Surrogate-model predictions

Crystal & Method & Work of separation per unit area [J m⁻²] \\
\hline
Cmc21 BaZnF4(010) on I-42d ZnSnAs2(101) & ML-predicted r2SCAN+rVV10 & 0.38 \\
CsH(100)/SnS$_{2}$(0001) stack & ML-predicted r2SCAN+rVV10 & 0.34 \\
TmMg(100)/TiAl$_{3}$(101) stack & ML-predicted r2SCAN+rVV10 & 2.84 \\
NaI(110)/SrCN$_{2}$(01$\bar{1}$2) stack & ML-predicted r2SCAN+rVV10 & 0.38 \\